Estimated by a model fitted to DFT

Calculations on P4/nmm PbClF(001) on R-3m NaHoS2(10-14) with ML-predicted r2SCAN+rVV10 yield an interfacial work of separation of 0.61 J/m^2.

Calculations on the trigonal SnSe2 (0001)/cubic ZnS (110) interface with ML-predicted r2SCAN+rVV10 yield an interfacial work of separation of 0.21 J/m^2.

With ML-predicted r2SCAN+rVV10, we obtain for the tetragonal TaP (001)/tetragonal Mo5Si3 (100) interface an interfacial work of separation of 4.96 J/m^2.

Calculations on the hexagonal AuSn (0001)/rhombohedral Ti2O3 (0001) interface with ML-predicted r2SCAN+rVV10 yield an interfacial work of separation of 1.84 J/m^2.

Calculations on the TiSi2 (111) (Fddd)/tetragonal CoF2 (100) interface with ML-predicted r2SCAN+rVV10 (remark: this method failed a lab check: work of separation) yield an interfacial work of separation of 0.52 J/m^2.

With ML-predicted r2SCAN+rVV10, we obtain for the tetragonal Ti5Si4 (101)/cubic V3Ge (110) interface an interfacial work of separation of 4.77 J/m^2.

With ML-predicted r2SCAN+rVV10, we obtain for the tetragonal ZrH2 (101)/TaN (11-20) (P-62m) interface an interfacial work of separation of 2.96 J/m^2.

With ML-predicted r2SCAN+rVV10, we obtain for the cubic Rh (111)/rhombohedral Sb (01-15) interface an interfacial work of separation of 2.5 J/m^2.

Calculations on the orthorhombic Ag3Sn (100)/rhombohedral B6As (0001) interface with ML-predicted r2SCAN+rVV10 (remark: this method failed a lab check: work of separation) yield an interfacial work of separation of 2.48 J/m^2.

Calculations on the monoclinic Ba2TiO4 (001)/orthorhombic CuSbS2 (001) interface with ML-predicted r2SCAN+rVV10 yield an interfacial work of separation of 0.82 J/m^2.

Calculations on the tetragonal CoPt (101)/cubic BaO (100) interface with ML-predicted r2SCAN+rVV10 (remark: this method failed a lab check: work of separation) yield an interfacial work of separation of 0.89 J/m^2.

With ML-predicted r2SCAN+rVV10, we obtain for the orthorhombic Ni2Si (101)/tetragonal ScVO4 (101) interface (remark: this method failed a lab check: work of separation) an interfacial work of separation of 1.12 J/m^2.

Calculations on Im-3m Li(110) on P-6m2 MoP(10-11) with ML-predicted r2SCAN+rVV10 yield an interfacial work of separation of 2.26 J/m^2.

With ML-predicted r2SCAN+rVV10, we obtain for Re (0001) in contact with MoSi2 (110) (remark: this method has passed no lab check, and failed one on pairs that react) an interfacial work of separation of 4.69 J/m^2.

Calculations on Pm-3m NbO(100) on Fm-3m GeTe(100) with ML-predicted r2SCAN+rVV10 (remark: this method failed a lab check: work of separation) yield an interfacial work of separation of 2.41 J/m^2.

With ML-predicted r2SCAN+rVV10, we obtain for Fm-3m Ca(110) on P6/mmm AlB2(0001) an interfacial work of separation of 2.56 J/m^2.

With ML-predicted r2SCAN+rVV10, we obtain for the trigonal Ta2N (0001)/orthorhombic ThSe2 (001) interface (remark: this method failed a lab check: work of separation) an interfacial work of separation of 2.57 J/m^2.

With ML-predicted r2SCAN+rVV10, we obtain for the HfO2 (011) (Pbca)/hexagonal GaN (11-20) interface an interfacial work of separation of 1.7 J/m^2.

With ML-predicted r2SCAN+rVV10, we obtain for Sr (001) in contact with TiSi (110) (remark: this method has passed no lab check, and failed one on pairs that react) an interfacial work of separation of 1.53 J/m^2.

Calculations on the cubic PtIn2 (110)/tetragonal V3S (100) interface with ML-predicted r2SCAN+rVV10 yield an interfacial work of separation of 2.41 J/m^2.

Calculations on the cubic ErAuSn (110)/cubic GaN (110) interface with ML-predicted r2SCAN+rVV10 yield an interfacial work of separation of 2.23 J/m^2.

With ML-predicted r2SCAN+rVV10, we obtain for the hexagonal Zr (10-10)/trigonal SrMg2Bi2 (0001) interface (remark: this method failed a lab check: work of separation) an interfacial work of separation of 1.84 J/m^2.

Calculations on P-3m1 Sc2C(01-11) on I4/mcm Hf2Ge(101) with ML-predicted r2SCAN+rVV10 yield an interfacial work of separation of 2.56 J/m^2.

Calculations on the orthorhombic HfSi (210)/cubic MgS (100) interface with ML-predicted r2SCAN+rVV10 (remark: this method failed a lab check: work of separation) yield an interfacial work of separation of 1 J/m^2.

With ML-predicted r2SCAN+rVV10, we obtain for the cubic HoS (100)/tetragonal YSi2 (001) interface an interfacial work of separation of 1.5 J/m^2.

With ML-predicted r2SCAN+rVV10, we obtain for Ce (111) in contact with LiYF4 (101) (remark: this method failed a lab check: a work of adhesion's change between two substrates) an interfacial work of separation of 0.74 J/m^2.

Calculations on Ni (111) in contact with LiF (110) with ML-predicted r2SCAN+rVV10 (remark: this method failed a lab check: a work of adhesion's change between two substrates) yield an interfacial work of separation of 0.65 J/m^2.

With ML-predicted r2SCAN+rVV10, we obtain for the orthorhombic TiB (210)/hexagonal AlB2 (10-11) interface an interfacial work of separation of 3.66 J/m^2.

Calculations on P63mc MoN(10-10) on Fm-3m MgS(100) with ML-predicted r2SCAN+rVV10 (remark: this method failed a lab check: work of separation) yield an interfacial work of separation of 1 J/m^2.

With ML-predicted r2SCAN+rVV10, we obtain for Fm-3m Pd(111) on Fm-3m Co2MnSn(111) an interfacial work of separation of 4.21 J/m^2.

Calculations on the tetragonal Cr5B3 (112)/rhombohedral Sb2Te3 (0001) interface with ML-predicted r2SCAN+rVV10 (remark: this method failed a lab check: work of separation) yield an interfacial work of separation of 2.75 J/m^2.

With ML-predicted r2SCAN+rVV10, we obtain for the tetragonal Pt2Si (112)/hexagonal InN (11-20) interface (remark: this method failed a lab check: work of separation) an interfacial work of separation of 2.07 J/m^2.